Surrogate-model predictions

With ML-predicted r²SCAN+rVV10, we obtain for MnTe(0001)/rhombohedral MoS₂(0001) a work of separation per unit area of 0.22 J/m^2.